Every entry in this file is a machine-learned estimate of what the listed functional would return, not a calculated or measured result. Some random noise has been added.

For the segregation energy (best interface site versus semiconductor bulk, negative values favour pile-up) for a single Nb interstitial where lanthanum hexaboride meets silicon(111) (remark: an idealized interface), the estimated r2SCAN value is -1.4 eV.
For a system consisting of titanium(0001) in contact with β-YF3-type yttrium fluoride (001) across an interface containing Mn at a coverage of 1/2 ML (remark: not checked against measurements), the estimated r2SCAN relaxed work of separation (impurity left on the energetically preferred surface) is 0.59 J/m².
Modelling iron replacing silicon next to interstitial chromium (Fe_Si–Cr_i) in zinc-blende SiGe (ordered alloy structure) with estimated HSE06, one finds that the pairing energy (neutral defects, energy cost of separating the pair) is 2.3 eV.
The estimated r2SCAN functional places the dopant segregation energy (best interface site relative to the semiconductor interior, negative if the interface is preferred) for interstitial Zn located at the silicon(110)/gadolinium disilicide boundary (remark: an idealized interface) at -2.41 eV.
Turning to substitutional P at the boundary between germanium(110) and a film of ZrPt₃ (remark: an idealized interface), the estimated r2SCAN minimum segregation energy (interface minus semiconductor interior, at the most favourable site) amounts to -1.3 eV.
If you need the relaxed work of adhesion for a layer of rhodium(111) on a substrate of rock salt-type lithium fluoride (110) with 1.3e15 C atoms per square centimetre sandwiched between them (remark: this method failed a lab check: a work of adhesion's change between two substrates), estimated r²SCAN+rVV10 gives 0.5 J/m².
We report the estimated HSE06 E$_{b}$ for neutral defects (positive if bound) for the Bi$_{\mathrm{O}}$-Bi$_{\mathrm{O}}$ complex in A-La$_{2}$O$_{3}$ as 1.3 eV.
Note on the nitrogen-manganese pair (NO–MnTi) in rutile (TiO2): pairing energy (> 0 is attractive) for neutral defects with estimated HSE06 is 1.94 eV.
Evaluating the relaxed separation energy per unit area for an overlayer of Al₃Sc(111) on WSi-ended W5Si3-type pentatungsten trisilicide (110) with an amount of Mg equivalent to 1/4 ML at the buried interface (remark: this method has passed no lab check, and failed one on pairs that react) with estimated r²SCAN+rVV10 gives 2.1 J/m².
Property: relaxed separation work (lower of the values for leaving the impurity on the film or on the substrate); system: nickel monoaluminide (110) deposited over 12.1 atoms/nm² of Cl on α-MoB-type tungsten monoboride (112) (remark: this method has passed no lab check, and failed one on pairs that react); estimated r²SCAN+rVV10 value: about 1.3 J/m².
Based on estimated HSE06, the Eb (positive = bound) for neutral defects for the Li-C pair (Li(i)–C(i)) in zinc-blende Si0.5Ge0.5 (long-range-ordered alloy) is estimated at about 1.1 eV.
We report the estimated r²SCAN+rVV10 interfacial work of separation (both surfaces relaxed, impurity retained by the one that binds it more strongly) for tungsten(110)/N-ended tantalum nitride (10-12) (tungsten carbide type) with H at 2.3 atoms per nm² between film and substrate (remark: this method has passed no lab check, and failed one on pairs that react) as about 3.8 J/m².
With estimated HSE06, the binding energy (positive if they attract) (between neutral defects) for substitutional antimony on the oxygen site paired with substitutional silver on the nitrogen site in sinoite (disilicon dinitride oxide) is 1.4 eV.
System: a complex of a gallium dopant on a germanium site and tantalum at an interstitial site in zinc-blende Si0.5Ge0.5 (an ordered alloy); functional: estimated HSE06; binding energy of the complex for neutral defects (positive = bound): 1.39 eV.
The relaxed adhesion energy (work per area to split the interface, minimized over which surface keeps the impurity) obtained with estimated r2SCAN for aluminum(001) in contact with molybdenum disilicide-type molybdenum disilicide (001) across an interface containing C at 1 monolayer coverage (remark: not checked against measurements) is 0.9 J/m².
